According to ML-r²SCAN, Mn2Co3Sn intermetallic in #65 has a single-crystal elastic constant C11 of 306 GPa.